# Estimates from a network trained on simulations

Task: estimate the ML-DFT-r2SCAN result for B4Ir4Y(100) in P42/nmc, tetragonal.
Answer: electron work function 3.94 eV

Task: estimate the ML-DFT-r2SCAN result for Cu2S4SrTh in C2/m, monoclinic.
Answer: K_0 54 GPa

Task: estimate the ML-DFT-r2SCAN result for amorphous Ga-S-Cl (38 at.% S and 17 at.% Cl, balance Ga) (remark: a learned potential made the glass).
Answer: static k value 11.0

Q: What does an ML model of the study of a defect (r2SCAN, against HSE06's band edges, with one trapped carrier's self-interaction removed) give for Br on S's site in Cd2ZnS3 in Imm2 (remark: further charges may be stable)?
A: The ΔE_f of the defect at midgap under optimal growth conditions for its formation is -0.14 eV.

Q: What does an ML model of a learned potential give for amorphous As-Te (28 at.% Te, balance As)?
A: The density ρ is 5.06 g cm⁻³.

Q: What does ML-DFT-r2SCAN give for C7Lu6Nb2 in Fm-3m, cubic?
A: The shear elastic modulus is 123 GPa.

Q: What does ML-DFT-r2SCAN give for the (10-1) surface of Hf3Fe5P4 in Pm?
A: The surface energy γ is 1.91 J m-2.

Q: What does ML-HSE06+SOC give for In0.3125Al0.6875Sb/InAs0.0625P0.9375 on AlSb(001) (remark: this method failed a lab check)?
A: The conduction band step from In0.3125Al0.6875Sb to InAs0.0625P0.9375 is -1.07 eV.

Task: estimate the ML-DFT-r2SCAN result for BBa3P7Si2Sn3 in I-42d, tetragonal (remark: without LO-TO splitting).
Answer: top zone-centre optical mode 665 1/cm

Task: estimate the ML-r2SCAN+rVV10 result for Sn-terminated Ti2SnC(0001) with a Pb(001) overlayer (remark: this method failed a lab check).
Answer: W_sep 1.07 J m-2

Q: What does ML-r2SCAN+U give for Mg3NiO4 in Cmmm, orthorhombic?
A: The K_0 is 177 GPa.

Task: estimate the ML-r2SCAN+rVV10 result for monolayer MoSe2 on Ag(111).
Answer: ideal work of separation (unrelaxed) 0.71 J m-2

Task: estimate the ML-DFT-r2SCAN result for FeMnSi3SmV5 in P4/mmm, tetragonal.
Answer: E_form -0.44 eV atom⁻¹

Q: What does ML-DFT-r2SCAN give for a dilute Bi solute in W in Im-3m?
A: The enthalpy of solution from the pure element is 3.99 eV.

Q: What does ML-r2SCAN+rVV10 give for Pnma SrHfO3(010) on Cmc21 MoP2(111) (remark: this method failed a lab check)?
A: The W_sep is 1.36 J m-2.

Task: estimate the ML-DFT-r2SCAN result for GeIrZr2 in P21/m, monoclinic.
Answer: estimated band gap 0.00 eV